ML estimates for real and hypothetical materials (not first-principles results).

crystal, symmetry, case, method, valence band maximum below the vacuum level [eV]
thallium scandium hafnium sulfide Tl3Sc3HfS8, "R-3m, rhombohedral", (01-18)-oriented surface, ML-r²SCAN, 5.27
Li3Zn2F7, Cmc21, (100) surface, ML-r²SCAN, 7.61
C13H9Fe2NO6S, "P-1, triclinic", (-111)-oriented surface, ML-r2SCAN+rVV10, 5.41
Sr2BeSi2O7, C2/c, (110) surface, ML-r²SCAN, 6.40
sodium bismuth sulfide NaBiS2, "R-3m, rhombohedral", (12-32)-oriented surface, ML-r2SCAN+rVV10, 5.01
KMg2Al2SbTe4, "C2, monoclinic", (001)-oriented surface, ML-r2SCAN+rVV10, 3.34
lithium mercury aluminum telluride LiHgAlTe3, "Cm, monoclinic", (010)-oriented surface, ML-r²SCAN, 5.56
lanthanum cerium hafnium sulfide LaCeHfS5, "P21/m, monoclinic", (102)-oriented surface, ML-r²SCAN, 4.39
Na2ZnGe2O6, "C2221, orthorhombic", (110)-oriented surface, ML-r²SCAN, 6.18
AlBr3Cl6, "C2/c, monoclinic", (100)-oriented surface, ML-r2SCAN+rVV10, 7.09
indium tantalum oxide InTaO4, "I41/a, tetragonal", (001)-oriented surface, ML-r²SCAN, 7.69
francium cesium rhodium fluoride FrCsRhF6, "P1, triclinic", (-111)-oriented surface, ML-r2SCAN+rVV10, 6.09